README: all listed values are machine-learned estimates of what the stated method would give and should not be cited as calculations or measurements. Some random noise has been added.

The interfacial dopant segregation energy that ML-predicted r2SCAN assigns to a substitutional P atom sitting between the Y2Au (relaxed from COD 2018284) film and the SiGe(001) surface (remark: an idealized interface) is about -1.75 eV.
Modelling an extra Pt atom between lattice sites at the SiGe(110) face beneath a layer of Ti (remark: an idealized interface) with ML-predicted r2SCAN, one finds that the segregation energy (negative when the best interface site is more stable than a site inside the semiconductor) is -3.0 eV.
ML-predicted r2SCAN predicts the best-site segregation energy for an extra Pt atom between lattice sites in the interfacial region of V2C/Si(001) (remark: an idealized interface) to be about -2.95 eV.
Within ML-predicted r2SCAN, the segregation energy per dopant atom for one Mn atom in an interstitial position at the plane of contact between Mg and Ge(001) (remark: an idealized interface) comes to -1.6 eV.
Result for S substituting for Ge at the junction of amorphous Lu0.8Nb0.2O1.7 and Ge(001) (remark: an idealized interface; a learned potential made the glass), ML-predicted r2SCAN level, segregation energy (final minus initial energy as the dopant leaves the semiconductor interior for the best interface site): -0.9 eV.
Based on ML-predicted r2SCAN, the segregation energy (dopant energy at the best interface site minus that inside the semiconductor) for the Sb-on-Ge substitution at the interface between Ta and Ge(001) (remark: an idealized interface) is estimated at about -1.2 eV.
The ML-predicted r2SCAN functional places the segregation energy (dopant energy at the best interface site minus that inside the semiconductor) for the Zr3In/Si(001) interface with an interstitial Cl atom (remark: an idealized interface) at about -4.7 eV.
The segregation energy (minimum dopant energy over interface sites minus its energy within the semiconductor) for Nb at an interstitial site at the interface that Si(110) forms with Yb (remark: an idealized interface), according to ML-predicted r2SCAN, is about -1.49 eV.
Q: What is the ML-predicted r2SCAN solute segregation energy (energy with the dopant at its preferred interface site less that with it in the semiconductor) for the Se_Si substitutional defect at the interface that SiGe(001) forms with Yb3Si5 (remark: an idealized interface)? A: about -2.9 eV.
According to ML-predicted r2SCAN, the segregation energy for Al on a host lattice site placed at the amorphous SnO2-on-Si(001) interface (remark: an idealized interface; a learned potential made the glass) equals about -2.0 eV.
This section concerns amorphous Y2O3 on SiGe(001) with an interstitial Hf atom at the interface (remark: an idealized interface; a learned potential made the glass), whose segregation energy (dopant energy at the best interface site minus that inside the semiconductor) in ML-predicted r2SCAN is -2.4 eV.
With exchange and correlation described by ML-predicted r2SCAN, the dopant segregation energy (best interface site relative to the semiconductor interior, negative if the interface is preferred) for an extra Cl atom between lattice sites at an interface site in the Ga (α-gallium)/SiGe(001) stack (remark: an idealized interface) is about -3.0 eV.
The value we adopt for the ML-predicted r2SCAN minimum segregation energy (interface minus semiconductor interior, at the most favourable site) of an interstitial Li atom in the interfacial region of Gd (hcp)/Si(001) (remark: an idealized interface) is 0.05 eV.
Estimated interfacial dopant segregation energy for Mo at an interstitial site at the boundary between Si(111) and a film of Ti5Sn3 (relaxed from COD 1541129) (remark: an idealized interface) (ML-predicted r2SCAN): about -3.6 eV.
Density functional theory with ML-predicted r2SCAN puts the interfacial segregation energy (energy at the preferred interface site, taking the semiconductor interior as zero) for interstitial Ag at the junction of amorphous AlLaO3 and Ge(001) (remark: an idealized interface; a learned potential made the glass) at about -1.2 eV.
When the Pd/Si(001) interface with Sn substituting for Si (remark: an idealized interface) is treated with ML-predicted r2SCAN, the bulk-to-interface transfer energy (dopant energy at the best interface site minus that in the semiconductor) is about -0.6 eV.
The ML-predicted r2SCAN prediction for the segregation energy (negative when the best interface site is more stable than a site inside the semiconductor) of the Ru_i defect at the boundary between SiGe(001) and a film of Cr3Si (A15) (remark: an idealized interface) is about -2.6 eV.
